* LaAl2In2 (I4/mmm), (100) surface: ML-r²SCAN electron work function 3.85 eV
* Rb2ScCrP4S14 (010) (P-1), from the bulk band edges: ML-HSE E_vac − E_VBM 6.20 eV
* Rb10Na5C18N9O3 (P2_1/c): ML-r2SCAN+rVV10 hole effective mass m_p* 14.5 m_e
* Te48C7 (C2), point defect H_{i}: an ML model of the study of a defect (r2SCAN+rVV10, against HSE06's band edges) (remark: further charges may be stable) mid-gap defect formation energy in the most favourable chemical-potential limit 1.00 eV
* Y14Al7TcPd14 (100) (P-43m): ML-r²SCAN electron work function 3.44 eV
* AgTaO3/AgTa0.25Sb0.75O3 interface grown on AgTaO3(001): an ML model of a dielectric-dependent hybrid + spin-orbit coupling (remark: this method failed a lab check) band offset VBM(AgTaO3) − VBM(AgTa0.25Sb0.75O3) 0.10 eV
* crystalline Al3Ru in contact with a-Al2O3, with 2 O/nm² at the interface: ML-r²SCAN (remark: a learned potential made the glass) work of separation with slabs frozen at the interface geometry 2.41 J/m^2
* Al2TiN2 (P-6m2): ML-r²SCAN shear modulus G 101 GPa
* Nd3PS3 (R3c), S–Nd antisite pair, charge: 0: ML-r2SCAN+rVV10 ΔE for site exchange of a nearby atom pair 6.63 eV
* a-S0.61Se0.27Ge0.12: ML-r2SCAN with HSE06's shift (remark: a learned potential made the glass; this method failed a lab check) estimated Tauc gap energy E_T 2.09 eV
* CoTaO5 (021) (Pbam): ML-r²SCAN E_vac − E_VBM 7.30 eV
* LaPt2 on β-Ga2O3(100): ML-r2SCAN with HSE06 band edges (remark: this method failed a lab check) φ_Bn 0.20 eV
* Se10O11La9 (P1): ML-HSE estimated E_g 1.12 eV
* K3Mg2F7 (100) (I4/mmm), from the bulk band edges: ML-HSE E_vac − E_VBM 8.33 eV
* MnSc2SnO6 (R3): ML-r2SCAN+U and HSE06 high-frequency dielectric constant 4.03
* Mn13Ge2I24 (P-1): ML-r2SCAN+U+rVV10 shear modulus G 9.9 GPa
* a-Bi0.41Se0.34Si0.25: ML-r2SCAN+rVV10 (remark: a learned potential made the glass) mass density (ρ) 5.52 g/cm3
* ScTiO3F (P21/c): ML-r²SCAN estimated E_g 3.41 eV
* Sc4ReIr3 (Pnma): ML-r²SCAN bulk modulus 167 GPa
* Ti(10-11)/1L-MoS2: ML-r2SCAN+rVV10 unrelaxed interfacial cleavage energy 3.86 J/m^2
* V2In3Ag3GeO13 (P2/c), neutral point defect v_{O}, at the O-rich extreme: ML-r²SCAN ΔE_f 2.81 eV
* In8Ga3BAs3P9 (P63mc), S on P's site: an ML model of the study of a defect (r2SCAN, against HSE06's band edges) (remark: further charges may be stable) mid-gap defect formation energy in the most favourable chemical-potential limit 0.24 eV
* Ac3SnSe2 (Immm): ML-r²SCAN estimated E_g 0.00 eV
* La2Pt12In7 (P-1): ML-r²SCAN ω_p 2.80 eV